Estimates, from a fitted model

Columns: ML-estimated electron affinity χ [eV]; ML-estimated band gap [electron volts]; ML-estimated enthalpy of formation ΔH_f [eV/atom]; ML-estimated mean atomic volume [Å³/atom]
SrAg2SnS4 = 4.27 1.6 -0.86 23.6
CCs6NTiBr3 = 1.33 1.9 -1.15 37.7
GeH6SrI3N3 = 2.66 3.3 -0.68 19.28
BeCsP = 1.23 2.0 -0.55 25.6
CuPbO3 = 5.34 1.6 -0.86 13.09
Ne0.96Br0.04 = -0.70 16.6 -1.41 18.70
Hf2H7SIN4 (space group P-1, No. 2) = 2.74 2.9 -0.77 13.60
Li2Ca2Mg1.7Zn0.3Si2N6 (space group C2/m, No. 12) = 0.42 4.1 -1.17 11.45